These calculated values have been blurred a little, so none is exact

Calculations on Sn on Hf's site next to interstitial F in monoclinic HfO2 [P21/c] with approximate DFT-HSE06 (remark: Sn_Hf–F_i(+1) can rearrange into a lower defect; Sn_Hf–F_i(+1) is lower with its parts further apart; Sn_Hf–F_i can rearrange into a lower defect; F_i(+1) can rearrange into a lower defect; F_i can rearrange into a lower defect) yield a binding energy (positive if they attract) (Sn_Hf(0) + F_i(+1) → Sn_Hf–F_i(+1)) of 0.02 eV. Calculations on Mg at the Al position paired with C at the O position (MgAl–CO) in alpha-Al2O3 [R-3c, no. 167] with approximate DFT-HSE06 (remark: the host may rearrange around C_O–Mg_Al(+3)) yield a transition level above valence band (+3/+2) of 2.66 eV. Calculations on B at the Si position paired with B at the C position (BSi–BC) in 3C-SiC with approximate DFT-HSE06 yield a transition level above valence band (+1/0) of -0.06 eV.